Estimates, from a fitted model

Columns: ML-estimated total thermal conductivity [W m⁻¹ K⁻¹]; ML-estimated bulk modulus [GPa]; ML-estimated formation enthalpy per atom [eV per atom]
OI: 2.2, 14.6, -0.22
SnTeO3: 2.6, 49.7, -1.39
TiAl5Ru: 21, 123, -0.50
LiMg0.42Cd0.58Sb: 2.6, 39.2, -0.51
YbRuSb: 4.8, 117, -0.73
Er2OTe2: 1.5, 59, -2.35
Cmcm LaSCl2O: 1.3, 37.0, -2.38
Ti5RuSb2: 5.3, 127, -0.58